Estimates, from a fitted model

For each compound: ML-estimated fundamental gap [electron volts]; ML-estimated volume per atom [Å³]
MoPdS4 | 1.36 20.9
Pb0.94Ag0.06Se (Fm-3m) | 0.27 28.5
Rb3Fe2I9 (P-3m1) | 2.17 40.0
RbSmGe0.25Si0.75Se4 | 2.45 29.2
NaAlSi3S8 | 3.96 22.8
Te2As2Ge2Se3 (R-3m) | 0.88 24.6
Li0.9Cu0.1InSe2 (I-42d) | 2.03 25.1
LiSrCO3F | 6.71 13.22
Mg3Sb0.5Bi1.5 | 0.13 27.3
Zn0.84Ca0.16O | 3.51 12.70
BaAg2SiS3O | 2.52 20.9
Zn0.83Hg0.17Se | 1.63 23.6
Li0.94Na0.06AlZr2S6 | 2.40 20.7
Na2S0.8O0.2 | 2.59 21.0
Sr2NiW0.4Mo0.6O6 | 2.38 12.20
GeB4Pd0.56S6.44 | 2.28 18.77